ML estimates (not calculations).

formula & space group & functional & Abbe number \\
\hline
Li8Zn2GeP4O17 & P6_3/mmc & ML-r2SCAN shifted to the HSE06 gap & 54 \\
KH8C8Br9O9 & C2 & ML-r2SCAN+rVV10 shifted to the HSE06 gap & 35 \\
K2Zn2O3 & C2/m & ML-r2SCAN shifted to the HSE06 gap & 18 \\
CsNO3 & P31 & ML-r2SCAN shifted to the HSE06 gap & 49 \\
CaHg(WO3)2 & R-3 & ML-r2SCAN with independent particles and HSE06's gap & 10 \\
Na2Ca3PuO6 & C2/m & ML-r2SCAN shifted to the HSE06 gap & 39 \\
Li2Pb6O13 & P-1 & ML-r2SCAN shifted to the HSE06 gap & 11 \\
Ca5C2NF7 & R3 & ML-r2SCAN+rVV10 shifted to the HSE06 gap & 24 \\
Na(AsF6)2 & P-1 & ML-r2SCAN+rVV10 shifted to the HSE06 gap & 51 \\
C12H8AgN3O3S & P-1 & ML-r2SCAN+rVV10 shifted to the HSE06 gap & 16 \\
GaAgBi5SbF12 & C2/c & ML-r2SCAN shifted to the HSE06 gap & 8 \\
GdSc(PO4)2 & I-4m2 & ML-r2SCAN shifted to the HSE06 gap & 69 \\
RaSrV2O7 & P-1 & ML-r2SCAN shifted to the HSE06 gap & 30 \\
Ca4TiSn3Ge4O20 & P-1 & ML-r2SCAN shifted to the HSE06 gap & 38 \\
KSrFeO3 & Cmce & ML-r2SCAN+U shifted to the HSE06 gap & 26 \\
C26H22N2Cl6S4 & P-1 & ML-r2SCAN+rVV10 shifted to the HSE06 gap & 10 \\
Li3LuBr6 & C2 & ML-r2SCAN shifted to the HSE06 gap + spin-orbit coupling & 33 \\
Sr3SnI8 & C222 & ML-r2SCAN+rVV10 shifted to the HSE06 gap & 15 \\
Sr2Al4CoSb2Se12 & Cccm & ML-r2SCAN+rVV10 shifted to the HSE06 gap & 10 \\
VO(SbO4) & Pnma & ML-r2SCAN shifted to the HSE06 gap & 18 \\
SrZn(CN2)2 & Cmcm & ML-r2SCAN shifted to the HSE06 gap & 30 \\
Np2H3Br4Cl3 & C2/c & ML-r2SCAN+rVV10 shifted to the HSE06 gap & 24 \\
Fe3CrSb2(AsO4)6 & R3 & ML-r2SCAN+U shifted to the HSE06 gap & 21 \\
NaAgHfCl6 & P-31c & ML-r2SCAN+rVV10 shifted to the HSE06 gap & 28 \\